Estimates for ideal, clean interfaces

When Pm-3m SrTl(111) on Fd-3m Co3O4(111) is calculated with ML-estimated r²SCAN+rVV10 (remark: this method failed a lab check: work of separation), the work of separation is 2.99 J m⁻².
We ran ML-estimated r²SCAN+rVV10 on Fm-3m Pt(100) on I4/m Ta4N5(100) and found that its work of separation is 3.86 J m⁻².